According to ML-r²SCAN, CaAl$_3$Ge in Cm, No. 8 has an estimated bandgap of 0.00 eV.